At the ML-r²SCAN level, CaTePb2Se3O3 (#147) shows a hole effective mass of 0.92 m_e.

According to ML-r2SCAN, without spin-orbit coupling, averaged at 300 K, over all directions, MgSiAs2 (#122) has an average hole effective mass of 0.41 m_e.

At the ML-r²SCAN level, V3CrP6O24 (#1) shows a hole effective mass of 10.1 m_e.

According to ML-r²SCAN, CaNa2H4 (#55) has a hole effective mass of 1.92 m_e.

At the ML-r2SCAN+rVV10 level, AlSb (P42/mnm) shows a hole effective mass of 0.50 m_e.

According to ML-r2SCAN+rVV10, KSH (I4/m) has a hole effective mass of 1.73 m_e.

At the ML-r²SCAN level, Y3FeCd2S8 (#166) shows a hole effective mass of 1.36 m_e.

According to ML-r²SCAN, Rh2Ir2GdLa3O12 (#148) has a hole effective mass of 2.77 m_e.